These calculated values have been blurred a little, so none is exact.

The table lists the approximate DFT (r2SCAN) migration barrier (in all three dimensions) for diffusion of the Zr_In-V_In complex in bixbyite indium(III) oxide (charge state -2) as about 2.58 eV.
The short answer is that the approximate r2SCAN with HSE06 band edges hole barrier for the interface between TaZr and a-Al2O3 (remark: a learned potential made the glass; doubtful) is about 4.6 eV.
If you need the binding energy (positive if they attract) (Fermi level at the conduction band's bottom) for the Zr-Sn pair (Zr_In–Sn_In) in cubic indium(III) oxide, approximate hybrid DFT (HSE06) gives -0.4 eV.
With the approximate DFT (r2SCAN) functional, the lowest energy found relative to the nearest pair (charge -2, 4.22 Å apart) for the Ti-C pair (Ti_Hf–C_O) in polar orthorhombic hafnia (Pca21) works out to 0.59 eV.
Turning to the NbRh3–InGaP2(001) interface (remark: this method failed its lab check), the approximate r2SCAN with HSE06 band edges electron barrier amounts to 0.7 eV.
We consider the N-Cl pair (N_S–Cl_S) in tungstenite (tungsten disulphide) (P63/mmc), for which the approximate hybrid DFT (HSE06) binding energy (positive if they attract) (between neutral defects) is about 1.98 eV.
Method: approximate hybrid DFT (HSE06); property: binding energy (positive if they attract) (Y_Zr(-1) + v_O(+1) → Y_Zr–v_O(0)); structure: Y on Zr's site next to a vacancy of O in monoclinic ZrO2 (P21/c); value: about 0.43 eV.
Based on approximate r2SCAN+rVV10 with HSE06 band edges, the conduction offset (film less substrate) for Sr3SiO5(110)/hexagonal MoS2(0001) is estimated at about 4.7 eV.
For Mg migration by the vacancy mechanism in NiSi2 (Fm-3m, fluorite-type, on Ni's site, paired with a vacancy of Ni) (remark: In r2SCAN the search met a form with two or more host atoms on other elements' sites, 2.6 eV under the path's top; The r2SCAN search in 96 sites also met a path whose top is at only about 3.5 eV), the migration barrier (in all three dimensions) expected from approximate DFT (r2SCAN) is 3.7 eV.
The migration barrier (within the (0 0 1) plane) for Cl migration by the interstitial mechanism in BeO (P63mc, wurtzite, charge +1), according to approximate DFT (r2SCAN), is about 2.0 eV.
Within approximate HSE06 (Ansatz, on a learned potential's structure, coarse mesh), the segregation energy per defect for a (11-22) grain boundary of ruthenium whose interstitial holes 2 and 3 are both filled by C comes to about -1.1 eV.
The approximate DFT (r2SCAN) value of the segregation energy (from the interior of Si) for C in place of Ge or Si at the interface of Ge on Si(001) (0.84×10¹⁴ per cm²) is -0.1 eV.
The short answer is that the approximate PBE0 transition level above valence band (0/-1) for a Ga-on-Zr substitution (Ga_Zr) in baddeleyite (zirconium dioxide) is 0.71 eV.
The approximate r2SCAN with HSE06 band edges number for the electron barrier of the ZrSi–GaP(001) interface (remark: this method failed a lab check: a barrier's change between two contacts on one III–V crystal; this method failed a lab check: a barrier's change between two nitrides or other such compounds on Si or Ge) is 1.31 eV.
Within the approximate DFT (r2SCAN) approximation, the unrelaxed work of separation for Mo3Y on amorphous ZrO2 (remark: a learned potential made the glass) takes the value about 3.18 J/m².
